Al1 Ca1 Cu1 Nb3 Re3 (space group P6_3/mmc) | ML-DFT-r2SCAN (remark: probably metallic, and in good metals electrons carry most of the heat) | κL,min 0.813 W/(m K)